Ti3Ir2Au2C2 (space group P-3m1, No. 164) / ML-r²SCAN / reflectance at 633 nm: 53.4 %
Hf16Al4Si3GeC8 (space group P-6m2, No. 187) / ML-r²SCAN / reflectance at 633 nm: 50.7 %
Mg2In2Ga15 (space group R-3m, No. 166) / ML-r²SCAN / reflectance at 633 nm: 83.1 %
PuHfMn2Fe2Se6 (space group C222) / ML-r2SCAN+rVV10 / reflectance at 633 nm: 32.0 %
Sr3Pd2Pt7 (space group R-3m, No. 166) / ML-r²SCAN / reflectance at 633 nm: 63.7 %
CaMgAgAu (space group F-43m, No. 216) / ML-r²SCAN / reflectance at 633 nm: 86.4 %
Ta8Zn15Si4Ag2Ge (space group R3, No. 146) / ML-r²SCAN / reflectance at 633 nm: 53.2 %
In2Ir5Al (space group P-1, No. 2) / ML-r²SCAN / reflectance at 633 nm: 61.1 %
Sc24Co2Cu3Ni14Pd21 (space group R32) / ML-r²SCAN / reflectance at 633 nm: 55.3 %
SrIn3 (space group I4/mmm) / ML-r²SCAN / reflectance at 633 nm: 74.7 %
Mo3SnSe (space group Pm-3m, No. 221) / ML-r²SCAN / reflectance at 633 nm: 57.4 %
Ni4Pd3Cu (space group P4/mmm, No. 123) / ML-r²SCAN / reflectance at 633 nm: 70.8 %